Crystal	Theory	Result
Ga0.0625In0.9375As/AlAs interface grown on AlAs0.25Sb0.75(001)	ML-HSE06 + spin-orbit coupling	estimated bandgap of AlAs 1.3 eV
In0.5Al0.0625Ga0.4375As/In0.4375Al0.4375Ga0.125As on AlAs0.375Sb0.625(001)	ML-HSE06 + spin-orbit coupling	estimated bandgap of In0.4375Al0.4375Ga0.125As 1.1 eV
In0.3125Al0.125Ga0.5625N/Zn0.75Cd0.25O interface grown on ZnO(10−10)	ML-HSE06 + spin-orbit coupling	estimated bandgap of Cd0.25Zn0.75O 1.9 eV
Al0.6875Ga0.3125As0.375Sb0.625/Al0.75Ga0.25As0.875Sb0.125 interface grown on GaAs(001)	ML-HSE06 + spin-orbit coupling	estimated bandgap of Al0.75Ga0.25As0.875Sb0.125 1.6 eV
Al0.375Ga0.625As/Zn0.875Mg0.125S on GaAs(001)	ML-HSE06 + spin-orbit coupling	estimated bandgap of Zn0.875Mg0.125S 2.9 eV
Al0.625Ga0.375As0.4375P0.5625/GaAs on Cd0.625Mg0.375S(110)	ML-HSE06 + spin-orbit coupling	estimated bandgap of GaAs 0.8 eV
Hg0.1875Zn0.8125S0.25Se0.75/Mg0.125Zn0.875Te interface grown on InP(001)	ML-HSE06 + spin-orbit coupling	estimated bandgap of Zn0.875Mg0.125Te 1.9 eV
AlSb/Ga0.5In0.5Sb interface grown on InSb(110)	ML-HSE06 + spin-orbit coupling	estimated bandgap of In0.5Ga0.5Sb 0.11 eV
In0.5625Ga0.4375As0.0625P0.9375/Al0.5In0.5P interface grown on GaAs(110)	ML-HSE06 + spin-orbit coupling	estimated bandgap of In0.5Al0.5P 2.2 eV
AlSb/Hg0.1875Zn0.5Mg0.3125S0.1875Te0.8125 on InAs(001)	ML-HSE06 + spin-orbit coupling	estimated bandgap of Hg0.1875Zn0.5Mg0.3125S0.1875Te0.8125 1.5 eV
Ge0.21875Si0.78125/Ge0.40625Si0.59375 interface grown on Si0.75Ge0.25(001)	ML-HSE06 + spin-orbit coupling	estimated bandgap of Si0.59375Ge0.40625 1.0 eV
In0.5Ga0.5As/Al0.625Ga0.375As0.75Sb0.25 on InP(001)	ML-HSE06 + spin-orbit coupling	estimated bandgap of Al0.625Ga0.375As0.75Sb0.25 1.5 eV
Si0.21875Ge0.78125/Si0.71875Ge0.28125 on Si0.25Ge0.75(001)	ML-HSE06 + spin-orbit coupling	estimated bandgap of Si0.71875Ge0.28125 0.7 eV
Ga0.0625In0.9375As/Cd0.6875Mg0.3125S0.75Te0.25 interface grown on GaSb(001)	ML-HSE06 + spin-orbit coupling	estimated bandgap of Cd0.6875Mg0.3125S0.75Te0.25 1.8 eV
Al0.9375In0.0625Sb/GaSb interface grown on InAs(001)	ML-HSE06 + spin-orbit coupling	estimated bandgap of GaSb 0.61 eV
Ga0.9375Al0.0625N/Zn0.9375Mg0.0625O interface grown on Mg0.3125Zn0.6875O(0001)	ML-HSE06 + spin-orbit coupling	estimated bandgap of Mg0.0625Zn0.9375O 2.7 eV